Properties predicted by machine learning for possibly hypothetical materials.

compound, symmetry, method, result
Sc2Mn2Sn2Ge4S11, P-1, ML-r2SCAN+SOC, valence spin splitting coefficient α 0.0000 eV Å
Rb2AgAuCl6, P2_1/c, ML-r2SCAN+SOC, conduction spin splitting coefficient α 0.0000 eV Å